Predictions of a model fitted to DFT for real and hypothetical materials (not simulated directly):

## Na2LaYS4 (space group P2/m)
ML-r2SCAN and r2SCAN+rVV10 results
high-frequency dielectric constant: 4.79